Within ML-r2SCAN+U, the (010) facet of silver barium nickel fluoride AgBaNiF6 (C2/c) (from the bulk band edges) is found to have an ionisation energy of 6.3 eV.
Within ML-HSE06+SOC, the In0.25Ga0.75As/GaP0.3125Sb0.6875 heterojunction (substrate: GaAs(110)) (remark: this method failed a lab check) is found to have a hole barrier from the first layer into the second layer of -0.6 eV.
amorphous SiO2–HfO2–BaO (45 mol% SiO2, 42 mol% HfO2, 13 mol% BaO) was studied in ML-r2SCAN+rVV10 (remark: a learned potential made the glass), where its mass density (ρ) equals 5.5 g/cm3.
Within ML-DFT-r2SCAN, the (001) facet of samarium lead telluride Sm2PbTe (I41/amd) is found to have a work function φ of 3.8 eV.
Ca5S2Cl6 (C2/m) was studied in ML-r2SCAN+rVV10 (remark: without LO-TO splitting), where its highest Γ-point phonon frequency equals 309 cm⁻¹.
The (001) facet of calcium aluminum phosphide Ca11AlP9 (Iba2) was studied in ML-DFT-r2SCAN, where its surface energy equals 0.8 J m⁻².
the lanthanum palladium sulfide La2PdS5 (Pbam) was studied in ML-r2SCAN+rVV10, where its elastic shear modulus equals 39 GPa.
Within ML-DFT-r2SCAN, the cobalt copper germanide Co2Cu5Ge4 (C2221) is found to have an elastic shear modulus of 55 GPa.
Within ML-r2SCAN+rVV10, a (010)-oriented ErI2Br surface (Cmcm) (remark: 4f levels left out) is found to have an ionisation energy of 6.4 eV.
Within ML-DFT-r2SCAN, amorphous Al0.54Si0.46O1.46N0.18 (remark: a learned potential made the glass) is found to have an E_form of -2.8 eV per atom.
Within ML-DFT-r2SCAN, the (102) facet of barium tantalum oxide Ba2Ta2O7 (I-42m) is found to have an ionisation energy of 5.3 eV.
Within ML-r2SCAN with HSE06 band edges, Cl at the O position in C5H6N2O4 (I41/amd) (remark: further charges may be stable) is found to have an ε(+/0) − Ev of 2.0 eV.
Within ML-DFT-r2SCAN, BaCu3Zn2 (Cmcm) is found to have an elastic shear modulus of 24 GPa.
Ba7U2Al29Pt14 (P1) was studied in ML-DFT-r2SCAN, where its plasma frequency equals 1.8 eV.
Within ML-DFT-r2SCAN, amorphous Al2O3–WO3–Nb2O5 (49.6 mol% Al2O3, 34.7 mol% WO3, 15.7 mol% Nb2O5) (remark: a learned potential made the glass) is found to have a low-frequency dielectric constant of 10.
Within ML-DFT-r2SCAN, a dilute La solute in V (P6/mmm) is found to have an impurity solution energy relative to its pure element of 3.4 eV.